At the ML-r²SCAN level, Y3Ru2Zn3 [C2/m, #12] shows a unscreened plasma energy of free electrons of 3.2 eV.